Neural-network predictions (not first-principles results):

Calculations on AlOs on amorphous HfSiO4 with ML-r2SCAN (remark: a learned potential made the glass) yield an unrelaxed work of separation of 1.41 J m⁻².

Calculations on Hf3Ba deposited on Al2O3 with ML-r2SCAN (remark: a learned potential made the glass) yield an unrelaxed work of separation of 2.21 J m⁻².

Calculations on Be3Hf deposited on SiO2 with ML-r2SCAN (remark: a learned potential made the glass) yield an unrelaxed work of separation of 2.60 J m⁻².

Calculations on Sn3Sc deposited on SiO2 with ML-r2SCAN (remark: a learned potential made the glass) yield an unrelaxed work of separation of 0.31 J m⁻².

Calculations on crystalline TiWC2 deposited on ZrO2, with 7 O/nm² at the interface with ML-r2SCAN (remark: a learned potential made the glass) yield an unrelaxed work of separation of 3.08 J m⁻².

With ML-r2SCAN, we obtain for crystalline RuNi deposited on SiO2 (remark: a learned potential made the glass) an unrelaxed work of separation of 0.71 J m⁻².

With ML-r2SCAN, we obtain for largely disordered CuPd on amorphous HfO2 (remark: a learned potential made the glass) an unrelaxed work of separation of 1.23 J m⁻².

Calculations on crystalline W3Nb deposited on ZrO2 with ML-r2SCAN (remark: a learned potential made the glass) yield an unrelaxed work of separation of 3.30 J m⁻².

With ML-r2SCAN, we obtain for HfRh on amorphous SiO2 (remark: a learned potential made the glass) an unrelaxed work of separation of 2.16 J m⁻².

With ML-r2SCAN, we obtain for Be3Sb deposited on ZrO2 (remark: a learned potential made the glass) an unrelaxed work of separation of 2.41 J m⁻².

Calculations on crystalline Hf3MoC4 deposited on SiO2 with ML-r2SCAN (remark: a learned potential made the glass) yield an unrelaxed work of separation of 1.07 J m⁻².

Calculations on Ni3Ti deposited on SiO2 with ML-r2SCAN (remark: a learned potential made the glass) yield an unrelaxed work of separation of 1.20 J m⁻².

Calculations on crystalline Nb3Pt deposited on HfO2 with ML-r2SCAN (remark: a learned potential made the glass) yield an unrelaxed work of separation of 3.28 J m⁻².

Calculations on crystalline Rh3W on amorphous Al2O3 with 4.5 O/nm² between them with ML-r2SCAN (remark: a learned potential made the glass) yield an unrelaxed work of separation of 1.98 J m⁻².

Calculations on crystalline Pt3Ru deposited on HfO2, with 7 O/nm² at the interface with ML-r2SCAN (remark: a learned potential made the glass) yield an unrelaxed work of separation of 1.86 J m⁻².

Calculations on crystalline TaYN2 deposited on ZrO2, with 2 O/nm² at the interface with ML-r2SCAN (remark: a learned potential made the glass) yield an unrelaxed work of separation of 4.07 J m⁻².